Estimated by a model fitted to DFT

ML-estimated HSE06 run on diamond-cubic Ge (space group Fd-3m), Cl on Ge's site next to Zn on Ge's site (remark: shallow levels aren't counted) finished: location of ε(0/-1) above the valence band edge = 0.67 eV